Output of a DFT surrogate for possibly hypothetical materials (not calculations).

tetragonal Ag₃O₄Sb (No. 76) by ML-r2SCAN+U (remark: without LO-TO splitting) -> maximum zone-center phonon frequency (no LO-TO splitting) 664 cm^-1
Ca2InPN4 (Pmn21), In on N's site by ML-r2SCAN with HSE06 band edges (remark: further charges may be stable) -> (0/1-) level relative to the valence band maximum 2.21 eV
MAX-phase AlNTi₂ by ML-r2SCAN -> average linear thermal expansivity at T = 300 K 7.4 ×10⁻⁶ K⁻¹
defect chalcopyrite In₂Te₄Zn(100) slab by ML-r2SCAN -> specific surface energy 0.39 J m⁻²
monoclinic CdCu₂GeS₂Se₂ (No. 5), point defect N_Se by ML-DD-RSH-CAM (remark: further charges may be stable) -> (0/1-) level relative to the valence band maximum 0.89 eV
monoclinic MgO₆SrTi₂ (No. 15) by ML-r2SCAN (remark: without LO-TO splitting) -> maximum zone-center phonon frequency (no LO-TO splitting) 836 cm^-1
InₓAl₁₋ₓP (x = 0.3125)/GaAs₁₋ₓSbₓ (x = 0.875) heterojunction, pseudomorphic on GaAs(110) by ML-HSE06+SOC (remark: this method failed a lab check) -> VBO (In₀.₃₁₂₅Al₀.₆₈₇₅P relative to GaAs₀.₁₂₅Sb₀.₈₇₅) -1.85 eV
InAlAs₂ (110) contacted by TiAl₃ by ML-r2SCAN with HSE06 band edges (remark: this method failed a lab check) -> electron barrier height 0.38 eV